Formula; Space group; Functional; Result
V₅Ru₂Ir; I4/mmm; ML-r²SCAN; intraband plasma frequency 4.6 eV
Mn4AlGe; Pmc21; ML-r²SCAN; intraband plasma frequency 2.2 eV
ScMnNb₃Co₇Si₄; I4̄m2; ML-r²SCAN; intraband plasma frequency 2.0 eV
YPdZnIn; Amm2; ML-r²SCAN; intraband plasma frequency 4.2 eV
Ca₄Ir₂O₉; P3̄m1; ML-r²SCAN; intraband plasma frequency 1.1 eV
BaSr₃Cu; Pmn2₁; ML-r2SCAN+rVV10; intraband plasma frequency 1.6 eV
Bi₂PdMnSe₅; Cmc2₁; ML-r2SCAN+rVV10; intraband plasma frequency 1.6 eV
Ti₄InGeN₂; P6̄m2; ML-r2SCAN, from the Fermi surface; average plasma frequency 3.9 eV
Hf4Rh3Zn; I4/mmm; ML-r²SCAN; intraband plasma frequency 4.0 eV
HfY2Ru2; P4/mbm; ML-r²SCAN; intraband plasma frequency 3.1 eV
Sr3Cu2In3; C2/m; ML-r²SCAN; intraband plasma frequency 3.8 eV
Sc₄CBi₂; P3̄; ML-r²SCAN; ħω_p (r²SCAN) 1.9 eV
Ir₃InB₂; Pmma; ML-r²SCAN; intraband plasma frequency 4.2 eV
Ti₄Co₂Al₅; P2/m; ML-r²SCAN; intraband plasma frequency 2.5 eV
In₃Sb; Pmmm; ML-r2SCAN+rVV10; intraband plasma frequency 8.2 eV
ThIn₃; P6₃/mmc; ML-r²SCAN; intraband plasma frequency 4.5 eV
Ir₂O₂F₃; C2/c; ML-r²SCAN; intraband plasma frequency 1.4 eV
Cr₃Ni₆Ag₈Pd₁₄W; P1̄; ML-r²SCAN; intraband plasma frequency 2.7 eV
La2PdBi3; Pmm2; ML-r²SCAN; intraband plasma frequency 2.8 eV
Co₅Ni₂Ga; Amm2; ML-r²SCAN; intraband plasma frequency 5.2 eV
Hf₄PoAs₂Se₅; R3̄m; ML-r2SCAN, from the Fermi surface; average plasma frequency 2.4 eV
La₂RuAgIn; P2₁/m; ML-r²SCAN; intraband plasma frequency 2.6 eV
TlNiTe2Pd8Rh3; C2/m; ML-r²SCAN; intraband plasma frequency 2.9 eV
PdPt₃Cu₄; Immm; ML-r²SCAN; intraband plasma frequency 5.1 eV
Sc₅Co₄Hg; P4/mmm; ML-r²SCAN; intraband plasma frequency 3.5 eV
La₈CuSn₂; C2/m; ML-r²SCAN; intraband plasma frequency 2.1 eV
YPt₂N; P6₂22; ML-r²SCAN; intraband plasma frequency 2.4 eV
Ti2Se3S; R-3m; ML-r²SCAN; intraband plasma frequency 1.0 eV
HfScGe; Pnma; ML-r²SCAN; intraband plasma frequency 2.3 eV
Sc₅Pd₂Al₄; Pbam; ML-r²SCAN; intraband plasma frequency 2.8 eV
FeCo₆Ru; Fm3̄m; ML-r²SCAN; intraband plasma frequency 5.6 eV
Sr₂Pt₃AuGa₄; P4̄m2; ML-r²SCAN; intraband plasma frequency 4.7 eV